Machine-learning estimates, not calculations

When rhombohedral MoS2(0001)/orthorhombic AgCd2GaS4(110) is calculated with estimated r2SCAN+rVV10, the separation work is 0.25 J m-2.
When hexagonal Hf(10-10)/trigonal Ta2C(0001) is calculated with estimated r2SCAN+rVV10, the separation work is 4.7 J m-2.
We ran estimated r2SCAN+rVV10 on P-3m1 Ag2F(10-10) on R-3m CuAlO2(01-12) (remark: this method failed a lab check: work of separation) and found that its separation work is 1.32 J m-2.
We ran estimated r2SCAN+rVV10 on P-62m Pd2Ge(11-21) on Fm-3m Al(111) and found that its separation work is 2.67 J m-2.
When hexagonal Er(10-11)/cubic V3Si(100) is calculated with estimated r2SCAN+rVV10, the separation work is 3.42 J m-2.
We ran estimated r2SCAN+rVV10 on cubic Rh(100)/rhombohedral Y2C(10-14) and found that its separation work is 3.8 J m-2.
We ran estimated r2SCAN+rVV10 on Pm-3m ScPd3(111) on Pm-3m TaIr3(111) and found that its separation work is 4.9 J m-2.
We ran estimated r2SCAN+rVV10 on cubic HoMg(110)/cubic HfRu(111) and found that its separation work is 3.46 J m-2.
We ran estimated r2SCAN+rVV10 on P-4m2 InGaSb2(100) [zincblende (110)] on F-43m Li2AgSb(110) and found that its separation work is 1.16 J m-2.
When cubic InP(100)/cubic CdSe(100) is calculated with estimated r2SCAN+rVV10, the separation work is 2.51 J m-2.
When cubic BaNbO3(100)/cubic ZnRh2O4(100) is calculated with estimated r2SCAN+rVV10 (remark: this method failed a lab check: work of separation), the separation work is 3.79 J m-2.
When cubic PrMg(111)/cubic CoSi2(110) is calculated with estimated r2SCAN+rVV10, the separation work is 3.14 J m-2.
When Fm-3m Co(111) on P63/mmc La(0001) is calculated with estimated r2SCAN+rVV10, the separation work is 3.28 J m-2.
When cubic Mo3Ge(100)/cubic Ni3Si(100) is calculated with estimated r2SCAN+rVV10, the separation work is 5.02 J m-2.
We ran estimated r2SCAN+rVV10 on cubic CoSi(111)/orthorhombic BaPd(010) and found that its separation work is 2.18 J m-2.
When hexagonal BaNiO3(10-10)/rhombohedral ZnPdF6(01-12) is calculated with estimated r2SCAN+rVV10, the separation work is 1.11 J m-2.